Estimates for ideal, clean interfaces

- AcH2(110) deposited on Ta2GaC(0001): estimated r²SCAN+rVV10 work of separation W_sep 1.7 J/m2
- F-43m GaP(100) on P-31m SrSb2O6(10-12): estimated r²SCAN+rVV10 work of separation W_sep 1.8 J/m2